Output of a DFT surrogate for materials that may not exist (not first-principles results):

ML-r2SCAN gives GaCr4Se8 in F-43m, cubic an estimated band gap of 0.0 eV.
ML-r2SCAN gives the (10-2) surface of AsOCl in P21/c (from the bulk band edges) an ionization energy of 6.9 eV.
ML-r²SCAN with HSE06 band edges predicts that the MoNi4/4H-SiC(0001) interface (remark: this method failed a lab check) has an electron barrier of 1.5 eV.
ML-HSE06 gives NaGd2Fe3Si2O12 in I41/acd an estimated band gap of 3.5 eV.
ML-r²SCAN+rVV10 predicts that Y(0001)/WSi2(101) (remark: this method failed a lab check) has a work of separation of 3.6 J/m².
ML-HSE06 gives Sr4BiPO in C2/m, monoclinic an electronic permittivity of 7.1.
ML-r2SCAN gives the (111) surface of ScCu24La7 in Fm-3m a surface energy of 1.1 J/m2.
ML-r2SCAN predicts that a (010)-oriented surface of scandium borate in Cmcm, orthorhombic has an ionization energy of 7.7 eV.
ML-r²SCAN with HSE06 band edges gives the HfB2/AlGaN2(000-1) interface (remark: this method failed a lab check) an electron barrier of 1.3 eV.
ML-r²SCAN+rVV10 with HSE06 band edges predicts that Sc2Se3(001) deposited on BeF2(01-11), fit 2 has a valence offset (film less substrate) of 6.3 eV.
ML-r²SCAN+rVV10 gives K2TlInTe4 in R3m, rhombohedral (temperature: 300) a mean lattice thermal conductivity with one isotope of each element at 300 K by the Boltzmann equation in r2SCAN of 0.5 W/(m K).
ML-HSE06 gives an iron-on-germanium substitution (Fe_Ge) in barium orthogermanate in P21/c, monoclinic (remark: further charges may be stable) a transition level above valence band (+1/0) of 1.6 eV.
ML-r²SCAN+rVV10 gives a (001)-oriented surface of Ta4GeTe in P4/nmm, tetragonal a surface energy of 0.2 J/m2.
ML-r²SCAN+rVV10 gives a (10-10)-oriented surface of ruthenium aluminide in R-3, rhombohedral a work function of 4.6 eV.
ML-r²SCAN+rVV10 gives Ca3SiO(100) on top of ZnTe(110) (remark: this method failed a lab check) a work of separation of 1.2 J/m².
ML-r²SCAN with HSE06 band edges predicts that the YRh2/InAs(001) interface (remark: this method failed a lab check) has an electron barrier of -0.6 eV.
ML-r²SCAN+rVV10 with HSE06 band edges predicts that SrCl2(111) deposited on AlGaN2(100) [wurtzite (11-20)] has a valence offset (film less substrate) of -1.7 eV.
ML-r2SCAN gives a (010)-oriented surface of Ca5La5Ga2Ge4 in P212121, orthorhombic a surface energy of 0.8 J/m2.
ML-r²SCAN+rVV10 with HSE06 band edges gives NiSi2(111) on a hexagonal MoTe2(0001) substrate (remark: this method failed a lab check) an electron barrier of 0.4 eV.
ML-r2SCAN predicts that Zr8ZnSn2 in C2/m, monoclinic has an estimated band gap of 0.0 eV.
ML-r2SCAN predicts that Zr2NbAu in Ama2 has an estimated band gap of 0.0 eV.
ML-r²SCAN and r²SCAN+rVV10 predicts that InBi2S4Cl in C2/m, monoclinic has an electronic permittivity of 9.
ML-r²SCAN with HSE06 band edges predicts that a nitrogen-on-oxygen substitution (N_O) in gurimite (Ba3(VO4)2) (at the defect's most favorable μ limit) (remark: further charges may be stable) has a formation energy with Fermi level in mid gap of 1.9 eV.
ML-r²SCAN+rVV10 gives KBaSbS4 in P21/m, monoclinic a hole mass of 1.1 m_e.
ML-HSE06 gives a (10-10)-oriented surface of LaCu2InO4 in P-3m1, trigonal (from the bulk band edges) an ionization energy of 5.4 eV.
ML-r²SCAN+rVV10 predicts that Rb4HoFe2Ge2BiTe11 in P-1, triclinic (300 K) has an isotopically pure lattice thermal conductivity of 0.4 W/(m K).
ML-r2SCAN gives Co3NbC in C2/m a bulk modulus of 219 GPa.
ML-r2SCAN predicts that LaSm2Co in Pnma has an energy of formation of 0.0 eV/atom.
ML-r2SCAN gives ScTiP2 in R-3m a phonon-limited resistivity at 300 K of 20 μΩ cm.
ML-r²SCAN+rVV10 gives Rb2UOS3 in P2/c, monoclinic an estimated band gap of 1.1 eV.
ML-r2SCAN gives the (001) surface of AuSi in P21/c a surface energy of 0.8 J/m2.
ML-HSE06 predicts that Cu vacancy in CuSiB6 in P3m1 (remark: further charges may be stable) has a transition level above valence band (0/-1) of 0.3 eV.